Properties predicted by machine learning for known or invented materials

We ran ML-r2SCAN+rVV10 on trigonal YYb₂La₂Sb₃Te₁₁ (P3m1, No. 156) and found that its F_vib including zero-point energy at 50 K is 15 meV atom⁻¹.

When La2Zn6Ge3 (P-62m) is calculated with ML-r2SCAN, the F_vib including zero-point energy at 50 K is 24 meV atom⁻¹.

We ran ML-r2SCAN on triclinic Ga₇BiSi₈O₂₈ (P1, No. 1) and found that its F_vib including zero-point energy at 50 K is 89 meV atom⁻¹.

We ran ML-r2SCAN+rVV10 on orthorhombic SnFeS₃ (Pnma, No. 62) and found that its F_vib including zero-point energy at 50 K is 36 meV atom⁻¹.

When monoclinic Ca₅SrSe₆ (C2/m, No. 12) is calculated with ML-r2SCAN+rVV10, the F_vib including zero-point energy at 50 K is 27 meV atom⁻¹.

When monoclinic NiTiFr₂O₅ (Pc, No. 7) is calculated with ML-r2SCAN+rVV10, the F_vib including zero-point energy at 50 K is 56 meV atom⁻¹.

We ran ML-r2SCAN on trigonal KMgAu₃C₆N₆ (P312, No. 149) and found that its F_vib including zero-point energy at 50 K is 89 meV atom⁻¹.

We ran ML-r2SCAN on tetragonal Tl₂SrF₈ (I422, No. 97) and found that its F_vib including zero-point energy at 50 K is 41 meV atom⁻¹.

We ran ML-r2SCAN+rVV10 on tetragonal BiCdLuS₄ (P4̄m2, No. 115) and found that its F_vib including zero-point energy at 50 K is 30 meV atom⁻¹.

We ran ML-r2SCAN on triclinic Al₂Ga₂Ag₇ (P1̄, No. 2) and found that its F_vib including zero-point energy at 50 K is 23 meV atom⁻¹.

We ran ML-r2SCAN+rVV10 on HgMg7Te8 (F-43m) and found that its F_vib including zero-point energy at 50 K is 26 meV atom⁻¹.

When Si8C6O7 (P-31m) is calculated with ML-r2SCAN, the F_vib including zero-point energy at 50 K is 111 meV atom⁻¹.